Values estimated by a neural network (not first-principles results):

* LaScO3/BaZrxSn1−xO3 (x = 0.5) heterojunction, strained to Ba0.5Pb0.5Hf0.25Sn0.75O3 (001): an ML model of a dielectric-dependent hybrid + spin-orbit coupling (remark: this method failed a lab check) valence band offset (LaScO3 relative to BaZr0.5Sn0.5O3) 0.50 eV